{"formula": "fcc Pd(111) contact on cubic KTaO₃(110)", "xc": "ML-r2SCAN+rVV10 with HSE06 band edges", "remark": "this method failed a lab check", "n-type SBH [eV]": 0.3}
{"formula": "Ca₃SnS₄", "sg": "#221", "xc": "ML-DFT-r2SCAN", "E_form [eV/atom]": -1.9}
{"formula": "PtGe on 6H-SiC(0001)", "xc": "ML-r2SCAN with HSE06 band edges", "remark": "this method failed a lab check", "n-type SBH [eV]": 1.5}
{"formula": "K0.5Na0.5TaO3/BaHf0.75Sn0.25O3 on La0.5Bi0.5LuO3(001)", "xc": "an ML model of a dielectric-dependent hybrid with spin–orbit coupling", "remark": "this method failed a lab check", "valence band offset (K₀.₅Na₀.₅TaO₃ relative to BaHf₀.₇₅Sn₀.₂₅O₃) [eV]": 0.5}
{"formula": "Sc₂Al₅CuPN₅", "sg": "#11", "xc": "ML-DFT-r2SCAN", "bulk elastic modulus [GPa]": 161}
{"formula": "SrMg(TeO3)2", "sg": "P21/c", "case": "interstitial H", "xc": "ML-DFT-HSE06", "remark": "further charges may be stable", "donor level (+/0) above Ev [eV]": 3.0}
{"formula": "amorphous Si69Al31 oxynitride with 82% N", "xc": "ML-r2SCAN+rVV10", "remark": "a learned potential made the glass", "density ρ [g/cm³]": 3.0}
{"formula": "a-SiO₂/(Nb,Ge)Ox/a-HfO₂ (Nb:Ge = 75:25 in the interlayer)", "xc": "ML-DFT-r2SCAN", "remark": "a learned potential made the glass; this method failed a lab check; the HfO2 is largely crystalline", "ΔVt [V]": -0.19}
{"formula": "P63mc CdS(11-20) on Pnma MgB4(100)", "xc": "ML-r2SCAN+rVV10 with HSE06 band edges", "valence band offset (CdS relative to MgB₄) [eV]": -2.5}
{"formula": "Fe5Ga3Ge2", "sg": "I4/m", "xc": "ML-DFT-r2SCAN", "plasma frequency [eV]": 2.8}
{"formula": "RuS2", "sg": "P21/c", "xc": "ML-PBEsol+U", "clamped-ion dielectric permittivity ε(∞)": 16}
{"formula": "AlSb/In0.3125Al0.6875As on InSb(001)", "xc": "ML-HSE06 with spin–orbit coupling", "remark": "this method failed a lab check", "valence band offset (AlSb relative to In₀.₃₁₂₅Al₀.₆₈₇₅As) [eV]": 0.1}
{"formula": "Al₆B₉N₅O₁₅(221) surface", "sg": "#8", "xc": "an ML model of the study of adsorption in HSE06+D4 (starting from r2SCAN's structures)", "energy of adsorption of NH₃ from the D4-corrected HSE06 hybrid functional [eV]": -1.9}
{"formula": "hafnium zirconium tantalum oxynitride glass (Hf₀.₄₈Zr₀.₄₇Ta₀.₀₅O₀.₈₁N₀.₈₁)", "xc": "ML-r2SCAN with HSE06's shift", "remark": "a learned potential made the glass; this method failed a lab check", "estimated Tauc gap energy ET [eV]": 3.1}
{"formula": "Sr₂LaAl₃Ag₉", "sg": "#10", "xc": "ML-DFT-r2SCAN", "estimated band-gap energy [eV]": 0.0}
{"formula": "ordered K₀.₇₅Li₀.₂₅HSO₄", "sg": "#148", "xc": "ML-r2SCAN and HSE06", "static k value": 5.9}
{"formula": "monolayer Sb2Te3 on Bi(01-12)", "xc": "ML-r2SCAN+rVV10", "unrelaxed separation energy per unit area [J m-2]": 0.4}
{"formula": "Co₀.₄₆B₀.₃₃Ta₀.₂₁ glass", "xc": "ML-DFT-r2SCAN", "remark": "a learned potential made the glass", "density ρ [g/cm³]": 11.0}
{"formula": "Na₄DyLuBO₆", "sg": "#11", "xc": "ML-DFT-r2SCAN", "remark": "4f levels left out", "estimated band-gap energy [eV]": 0.0}
{"formula": "Sr₅CaO₆(131) surface", "sg": "#12", "case": "from the bulk band edges", "xc": "ML-DFT-HSE06", "IP [eV]": 4.6}
{"formula": "TlNbOCl4", "sg": "P42/m", "xc": "ML-r2SCAN+rVV10", "conduction-band effective mass [m₀]": 2.0}
{"formula": "MgHgZn2O4", "sg": "I-42m", "xc": "ML-r2SCAN+rVV10", "mean linear CTE at 300 K [ppm/K]": 4}
{"formula": "Ru₈Pd₃(113) surface", "sg": "#12", "xc": "ML-DFT-r2SCAN", "workfunction [eV]": 5.0}
{"formula": "Li₃Y₃Sn₄Ge₂Te₁₂", "sg": "#8", "xc": "ML-TASK", "estimated band-gap energy [eV]": 1.0}